Machine-learning estimates, not calculations

estimated HSE06 gives Nb on In's site next to Te on O's site in bixbyite In2O3 (remark: shallow levels aren't counted) a transition level above valence band (+6/+4) of 0.34 eV. ML-estimated HSE06 gives a complex of rhenium substituting for hafnium and interstitial nitrogen in monoclinic HfO2 (remark: shallow levels aren't counted) a ε(0/-1) − E_V of 3.45 eV.